Estimates, from a fitted model

# ML-estimated band gap [eV]; ML-estimated incompressibility [gigapascals]; ML-estimated volume per atom [Å³/atom]; ML-estimated highest phonon frequency [meV]; ML-estimated heat conductivity [W/(cm K)]
Zn0.95Ca0.05O is 3.3, 135, 12.26, 71, 0.127
CdHgGeS4 (Ama2, No. 40) is 2.5, 41.0, 23.5, 50, 0.0095
Zn0.6Be0.4Se is 3.6, 75, 20.2, 64, 0.059
Ba(YS2)2 is 3.0, 65, 25.4, 40, 0.0189
KZn2BiCl2O3 is 3.9, 31.8, 20.8, 85, 0.0125
olivine-type Ca2GeS4 is 3.0, 44.5, 24.9, 52, 0.0241
ZnSc2S2.81Se1.19 is 1.8, 79, 21.5, 45, 0.0291
CuTb2S4 is 1.6, 77, 20.9, 43, 0.0151
CeEr6Ga3S15 is 2.2, 77, 21.8, 48, 0.0141
Dy2Al2Cr2Si2O13 is 3.9, 186, 10.39, 120, 0.0362
BiTlO2 is 2.1, 27.7, 19.65, 62, 0.0186
Rb3LuV2O8 is 3.6, 48.2, 17.33, 120, 0.0183
K6BaH16F22 is 10.4, 18.7, 12.38, 230, 0.0152
Cs1.8Rb1.2As is 0.9, 14.7, 42.1, 15, 0.00450
FeCoV2O7 is 1.4, 101, 12.28, 110, 0.0295
Ba0.99Sr0.01Sn2S5 is 2.3, 35.8, 25.2, 46, 0.0094
Sr0.1Ni0.9O is 3.4, 176, 9.85, 69, 0.087
Fe4PBrO8 is 2.2, 107, 12.80, 130, 0.0412
TeSbIr is 0.64, 139, 21.7, 28, 0.080
Na2ZnTe2 is 2.5, 22.8, 29.2, 25, 0.0106
Ca3Al2O5Cl2 is 6.2, 94, 14.36, 97, 0.0346
Sr3N0.92O0.06Sb0.85Ta0.15 is 1.0, 52, 27.5, 41, 0.0137
Al0.9Ga0.1As0.75Sb0.25 is 1.7, 70, 24.2, 48, 0.114
Fe0.95Co0.05I2 is 4.4, 18.2, 32.5, 28, 0.0136
Zr0.92Hf0.08S2 is 1.8, 38.1, 22.6, 42, 0.062
Na5Hf0.98Ho0.02As3 is 1.2, 30.2, 24.6, 33, 0.0141
HoCrPO6 is 2.3, 143, 11.54, 140, 0.0400
CsPbBr1.07Cl1.93 is 2.7, 18.6, 36.2, 19, 0.00385
Ca3Te2F2 is 3.0, 49.4, 24.0, 37, 0.0220
Nd3S6Sm is 2.2, 78, 23.5, 40, 0.0135
Sn3YGaS6 is 1.7, 40.8, 24.0, 43, 0.0075
Ni0.85Zn0.15O is 3.8, 186, 9.27, 65, 0.100